Estimates from a network trained on simulations for possibly hypothetical materials.

With ML-r2SCAN with HSE06 band edges, we obtain for the interface between ZrB$_{12}$ and AlGaN$_2$(10$\bar{1}$0) (remark: this method failed a lab check) a Φ$_{Bn}$ of 1.49 eV.
With ML-r2SCAN with HSE06 band edges, we obtain for TiRe on Si(111), with segregated B (remark: this method failed a lab check) a Φ$_{Bn}$ of 0.39 eV.
With ML-r2SCAN with HSE06 band edges, we obtain for the interface between Nb$_5$Sb$_4$ and Ge(100) (remark: this method failed a lab check) a Φ$_{Bn}$ of 0.57 eV.
With ML-r2SCAN with HSE06 band edges, we obtain for WGe2 on Ge(001) (remark: this method failed a lab check) a Φ$_{Bn}$ of 0.63 eV.
Calculations on the interface between PdSn$_4$ and InAlAs$_2$(110) with ML-r2SCAN with HSE06 band edges (remark: this method failed a lab check) yield a Φ$_{Bn}$ of 0.65 eV.
With ML-r2SCAN with HSE06 band edges, we obtain for ZrNi on Ge(001) (remark: this method failed a lab check) a Φ$_{Bn}$ of 0.41 eV.
With ML-r2SCAN with HSE06 band edges, we obtain for the interface between V$_3$Ge and SiGe(100) (remark: this method failed a lab check) a Φ$_{Bn}$ of 0.64 eV.
With ML-r2SCAN with HSE06 band edges, we obtain for the interface between MgIn and AlN(10$\bar{1}$0) (remark: this method failed a lab check) a Φ$_{Bn}$ of 2.50 eV.
With ML-r2SCAN with HSE06 band edges, we obtain for the interface between Rh$_2$Si and GaSb(100) (remark: this method failed a lab check) a Φ$_{Bn}$ of 0.41 eV.
Calculations on the interface between ScAs and ZnSe(001) with ML-r2SCAN with HSE06 band edges (remark: this method failed a lab check) yield a Φ$_{Bn}$ of 0.94 eV.
With ML-r2SCAN with HSE06 band edges, we obtain for the interface between ScSi and AlN(0001) (remark: this method failed a lab check) a Φ$_{Bn}$ of 2.15 eV.
Calculations on the interface between Ca$_5$Si$_3$ and diamond(110) with ML-r2SCAN with HSE06 band edges (remark: this method failed a lab check) yield a Φ$_{Bn}$ of 4.03 eV.
Calculations on PdSn on ZnSe(001) with ML-r2SCAN with HSE06 band edges (remark: this method failed a lab check) yield a Φ$_{Bn}$ of 1.12 eV.
Calculations on the interface between Sc$_5$Si$_3$ and ZnO(000$\bar{1}$) with ML-r2SCAN with HSE06 band edges (remark: this method failed a lab check) yield a Φ$_{Bn}$ of -0.02 eV.
With ML-r2SCAN with HSE06 band edges, we obtain for the interface between V$_2$B$_3$ and GaN(10$\bar{1}$0) (remark: this method failed a lab check) a Φ$_{Bn}$ of 0.89 eV.
With ML-r2SCAN with HSE06 band edges, we obtain for Lu5Si3 on ZnO(000-1) (remark: this method failed a lab check) a Φ$_{Bn}$ of -0.13 eV.
Calculations on the interface between RhSn and H-terminated diamond(111) with ML-r2SCAN with HSE06 band edges (remark: this method failed a lab check) yield a Φ$_{Bn}$ of 4.81 eV.
With ML-r2SCAN with HSE06 band edges, we obtain for the interface between ReB$_2$ and GaAs(100) (remark: this method failed a lab check) a Φ$_{Bn}$ of 0.63 eV.
Calculations on the interface between ScCo and Si(110) with ML-r2SCAN with HSE06 band edges (remark: this method failed a lab check) yield a Φ$_{Bn}$ of 0.28 eV.
With ML-r2SCAN with HSE06 band edges, we obtain for RhGe on ZnS(110) (remark: this method failed a lab check) a Φ$_{Bn}$ of 1.63 eV.
With ML-r2SCAN with HSE06 band edges, we obtain for the interface between NiB and c-BN(001) (remark: this method failed a lab check) a Φ$_{Bn}$ of 3.16 eV.
With ML-r2SCAN with HSE06 band edges, we obtain for the interface between ZrMo$_2$ and Ge(110) (remark: this method failed a lab check) a Φ$_{Bn}$ of 0.50 eV.
Calculations on the interface between ErS and diamond(100) with ML-r2SCAN with HSE06 band edges (remark: this method failed a lab check; 4f levels left out) yield a Φ$_{Bn}$ of 4.58 eV.
Calculations on NbPd3 on diamond(110) with ML-r2SCAN with HSE06 band edges (remark: this method failed a lab check) yield a Φ$_{Bn}$ of 4.26 eV.